Learned estimates of DFT results (not simulated directly):

In$_2$MgS$_4$ (Pnma) by ML-HSE06 -> estimated E$_g$ 2.50 eV
SrHf$_3$S$_6$ (P321) by ML-HSE06 -> estimated E$_g$ 0.00 eV
SrMgSc$_4$S$_8$ (R3m) by ML-HSE06 -> estimated E$_g$ 2.87 eV
Ba$_3$MgMo$_4$O$_{16}$ (C2) by ML-HSE06 -> estimated E$_g$ 5.44 eV
RbTa$_7$Ag$_2$O$_{19}$ (P2$_1$/c) by ML-DD-RSH-CAM with spin-orbit coupling -> estimated E$_g$ 4.89 eV
RbZnCuSe2 (Cmme) by ML-DD-RSH-CAM with spin-orbit coupling -> estimated E$_g$ 3.65 eV
LaTa3Se2S4 (C2/m) by ML-HSE06 -> estimated E$_g$ 0.36 eV
LaUO$_2$Cl$_2$ (P4mm) by ML-HSE06 -> estimated E$_g$ 2.00 eV